Approximate values from a learned model for possibly hypothetical materials (not calculations):

| crystal | functional | remark | zero-frequency dielectric constant |
|---|---|---|---|
| glassy Al23.9Si13.2B5.6O30.4N26.9 | ML-r2SCAN | a learned potential made the glass | 8.1 |
| amorphous Si51Li26P23 oxide | ML-r2SCAN | a learned potential made the glass | 4.87 |
| amorphous Sb19Se81 | ML-r2SCAN | a learned potential made the glass | 16.2 |
| glassy titanium yttrium oxide (Ti0.52Y0.48O1.76) | ML-r2SCAN | a learned potential made the glass | 23.6 |